Output of a DFT surrogate for known or invented materials (not first-principles results)

When the β-AlxIn1−xGaO3 (x = 0.75)/β-AlGaO3 heterojunction, coherently strained to (001)-oriented β-AlGaO3 is calculated with an ML model of a dielectric-dependent hybrid with spin–orbit coupling (remark: this method failed a lab check), the conduction band lineup (second layer measured from the first layer) is 0.6 eV.